Surrogate-model predictions

According to estimated r2SCAN+rVV10, a PtAl(111) (P213)/Nb2B3(010) (Cmcm) stack has a work of separation (WoS) of 4.6 J/m^2.
According to estimated r2SCAN+rVV10, a LaMg(100) (Pm-3m)/BaTiO3(110) (P4mm) stack (remark: this method failed a lab check: work of separation) has a work of separation (WoS) of 1.8 J/m^2.
At the estimated r2SCAN+rVV10 level, a Bi2SiO5(100) (Cmc21)/LuN(100) (Fm-3m) stack shows a work of separation (WoS) of 1.7 J/m^2.
At the estimated r2SCAN+rVV10 level, P6/mmm ThNi2(0001) on C2/m Ca3V2O8(100) (remark: this method failed a lab check: work of separation) shows a work of separation (WoS) of 1.3 J/m^2.